Machine-learning estimates, not calculations

Rh(111) coating on NiGe(210)
functional: ML-r2SCAN+rVV10
remark: this method has passed no lab check, and failed one on pairs that react
W_sep: 3.5 J m-2